Machine-learning estimates for materials that may not exist (not simulated directly).

According to an ML model of the study of adsorption in HSE06 (starting from r2SCAN's structures), the Hf₂TiInC(100) surface (P4/mmm, no. 123) has an adsorption energy of CO by HSE06 of -3.3 eV.
According to ML-r²SCAN, Gd₃MnGaS₇ (P6₃, no. 173) has a hole mass of 2.3 m_e.
At the ML-r²SCAN level, BaCaY₂B₂₄ (Pmm2, no. 25) shows a resistivity at 300 K of 14 μΩ cm.
At the ML-r2SCAN+rVV10 level, bilayer HfZrSe4 (remark: this method failed a lab check) shows a work of separation of 0.29 J/m².
According to ML-r²SCAN, the interface between Al₃Ga and a-HfO₂ (remark: a learned potential made the glass) has a unrelaxed work of separation of 2.0 J/m².
At the ML-r2SCAN+rVV10 with HSE06 band edges level, the Au (001)/X1 oxyorthosilicate-structured La₂SiO₅ (100) interface shows an electron barrier of 3.6 eV.
At the ML-r2SCAN+rVV10 level, non-crystalline Hf₀.₈₁Si₀.₁₉O₂ (remark: a learned potential made the glass) shows a Young's modulus of 131 GPa.
According to ML-G0W0 with spin-orbit coupling, BaLuCuS₃ (Cmcm, no. 63) has a predicted band gap of 2.2 eV.
According to ML-r2SCAN+rVV10, TlP₁₅ (P1̄, no. 2) has an electron effective mass of 1.0 m_e.
At the ML model of a dielectric-dependent hybrid with spin–orbit coupling level, SrZrO₃/AgTaₓNb₁₋ₓO₃ (x = 0.5) on KTaO₃(001) (remark: this method failed a lab check) shows a hole barrier from the first layer into the second of -1.1 eV.
According to ML-DD-RSH-CAM, a P-on-Ge substitution in GeS₂ (germanium disulfide) (P2₁/c, no. 14) (remark: further charges may be stable) has a transition level above valence band (+1/0) of 3.0 eV.
According to ML-r²SCAN, Sr₄Sc₆Pd₂O₁₇ (P2₁/c, no. 14) (at 300 K) has an isotopically pure lattice thermal conductivity of 3 W/(m K).
At the ML-r2SCAN+rVV10 level, non-crystalline Hf₀.₅₄Si₀.₂₆Zr₀.₁₅Ti₀.₀₅O₂ (remark: a learned potential made the glass) shows a density of 6.7 g/cm³.
At the ML-r2SCAN+rVV10 level, Sr₃EuCl₈ (I4/mmm, no. 139) shows a hole mass of 34 m_e.
At the ML-r2SCAN with hybrid band edges level, the interface between a-Ti₀.₆Sc₀.₄Te₁.₈ and MoSe₂ monolayer (remark: a learned potential made the glass; this method failed a lab check) shows an electron barrier of 1.0 eV.
At the ML-r2SCAN+rVV10 with HSE06 band edges level, Si (111) covered by Ar (110), coincidence cell 3 shows a valence offset (film less substrate) of -5.8 eV.